Neural-network predictions for real and hypothetical materials (not calculations):

Within ML-r2SCAN with HSE06 band edges, antisite tin on the phosphorus sublattice in NASICON NaSn2P3O12 (R-3c) (remark: further charges may be stable) is found to have an ε(0/−) − E_v of 2.17 eV.

TaCoSr2O6 (P-62c) was studied in ML-r²SCAN, where its formation energy per atom equals -2.82 eV per atom.

Within ML-r2SCAN+rVV10, a-In0.33Ge0.27Sn0.26Mg0.14O1.695 (remark: a learned potential made the glass) is found to have a material density of 5.79 g/cm3.

Within ML-r²SCAN, Mg3Hf/a-SiO2 (remark: a learned potential made the glass; this method failed a lab check) is found to have a Φ_m,eff of 3.31 eV.

Within ML-r2SCAN+rVV10 on a learned potential's paths, Va_Te migration in V3Te4 (C2/m) (path: the easiest) is found to have an activation barrier for hopping of 1.21 eV.

Within ML-r2SCAN+D3, a-As18Ga13S12Se51Si6 (remark: a learned potential made the glass) is found to have a formation energy per atom (ΔE_f) of -0.28 eV per atom.

Within ML-r²SCAN, Hf on InGaAs2(001) is found to have an interfacial energy per unit area (γ_int) of -0.75 J m⁻².

Within ML-r2SCAN+U, NiUBa4SbO10 (Pm) (remark: without LO-TO splitting) is found to have a top zone-centre optical mode of 733 cm⁻¹.

Within ML-r2SCAN+rVV10, a-Hf0.81Mg0.11Al0.08O1.85 (remark: a learned potential made the glass) is found to have a formation energy per atom (E_form) of -3.64 eV per atom.

the In0.0625Ga0.9375As/Al0.3125Ga0.6875P heterojunction, (001) orientation, at the in-plane lattice constant of In0.1875Al0.8125P was studied in ML-HSE06 + SOC (remark: this method failed a lab check), where its conduction band lineup (Al0.3125Ga0.6875P measured from In0.0625Ga0.9375As) equals -0.02 eV.

Within ML-r2SCAN+rVV10, B2 PrHg(100)/tetragonal CuGaS2(110) (remark: this method failed a lab check) is found to have an interfacial work of separation of 2.33 J m⁻².

Within ML-r²SCAN, the (2 1 1) surface plane of Sc3Sr3Sb4 (P4/m) is found to have a work function φ of 3.14 eV.

tetragonal SrTiN2(001)/tetragonal PdS(001) was studied in ML-r2SCAN+rVV10 (remark: this method failed a lab check), where its interfacial work of separation equals 1.27 J m⁻².

Within ML-HSE06 + SOC, the Al0.1875Ga0.8125P0.5625Sb0.4375/ZnS0.375Te0.625 heterojunction, (001) orientation, at the in-plane lattice constant of Al0.125Ga0.875Sb (remark: this method failed a lab check) is found to have a conduction band lineup (ZnS0.375Te0.625 measured from Al0.1875Ga0.8125P0.5625Sb0.4375) of 0.31 eV.

a-Si0.59Y0.36Ta0.05O1.845 was studied in ML-HSE06 (remark: a learned potential made the glass), where its estimated electronic gap counting tail states equals 5.61 eV.

the Hg0.5Zn0.5S0.625Te0.375/In0.4375Al0.5625As heterojunction, (001) orientation, at the in-plane lattice constant of InP was studied in ML-HSE06 + SOC (remark: this method failed a lab check), where its conduction band lineup (In0.4375Al0.5625As measured from Hg0.5Zn0.5S0.625Te0.375) equals 0.71 eV.

Within ML-r²SCAN, hexagonal perovskite Nb4Ba5O15 (T = 300 K) is found to have a monoisotopic lattice thermal conductivity of 2.62 W/(m K).

The (100) surface of Sb4O4BrF3 (P-1) was studied in ML-r2SCAN+rVV10, where its E_vac − E_VBM equals 6.83 eV.

Within ML-r²SCAN, CdOHCl (P63mc) is found to have an ε_s of 7.7.

Within ML-r2SCAN+U, VB2MoP3O13 (Cc) is found to have a rigidity modulus of 60 GPa.

an amorphous SiO2/HfO2 stack with an oxide layer whose cations are 75% yttrium and 25% lithium was studied in ML-r²SCAN (remark: a learned potential made the glass; this method failed a lab check; the HfO2 is largely crystalline), where its threshold voltage shift equals -0.562 V.

Within ML-r²SCAN, Mn6Cu6Y (Immm) is found to have a formation energy per atom of -0.08 eV per atom.

Within ML-r²SCAN, K3DyCu19Sb2As6 (Fm-3m) is found to have a formation energy per atom of -0.22 eV per atom.

The (1 1 4) surface plane of CrNb3 (Pmmm) was studied in ML-r²SCAN, where its work function φ equals 4.32 eV.

Ru4Nb5B (Pm) was studied in ML-r²SCAN, where its plasma energy ħω_p equals 2.88 eV.

WLiO3 (C2/m) was studied in ML-r2SCAN+U, where its hole effective mass equals 4.2 m0.

Within ML-r2SCAN with HSE06 band edges, aluminum replacing silicon in Cd2GeSiP4 (I-4) (remark: further charges may be stable) is found to have an ε(0/−) − E_v of 0.04 eV.

an a-MgSrO2 gate dielectric on 4H-SiC was studied in ML-r2SCAN with hybrid band edges (remark: a learned potential made the glass; this method failed a lab check), where its conduction-edge offset (MgSrO2 relative to 4H-SiC) equals -0.22 eV.

Within ML-r²SCAN, a neutral vacant hafnium site in AgNbHf (P4/nmm) (at the Hf-rich extreme) is found to have a defect formation enthalpy ΔH_f of 3.30 eV.

Within ML-HSE06, AmAlRa2O5 (P21) is found to have an estimated E_gap of 2.79 eV.

Within ML-r²SCAN, Mn3Pb on amorphous SiO2 (remark: a learned potential made the glass; this method failed a lab check) is found to have a Φ_m,eff of 4.28 eV.

Within ML-r2SCAN+rVV10, tetragonal LiOH(001)/bixbyite Lu2O3(100) (remark: this method failed a lab check) is found to have an interfacial work of separation of 1.16 J m⁻².